Estimates for ideal, clean interfaces

{"compound": "Sr₄As₂O(001) on KPrTe₂(101̄4)", "method": "ML-r2SCAN+rVV10", "ideal work of separation [J m⁻²]": 0.8}
{"compound": "PtCoO₂(0001) on BiOI(001)", "method": "ML-r2SCAN+rVV10", "remark": "this method failed a lab check: work of separation", "ideal work of separation [J m⁻²]": 1.3}
{"compound": "Zr₃O(0001) on Nb₅Si₃(101)", "method": "ML-r2SCAN+rVV10", "ideal work of separation [J m⁻²]": 4.1}
{"compound": "NbGe₂(101̄0) on TaS₂(0001)", "method": "ML-r2SCAN+rVV10", "ideal work of separation [J m⁻²]": 1.6}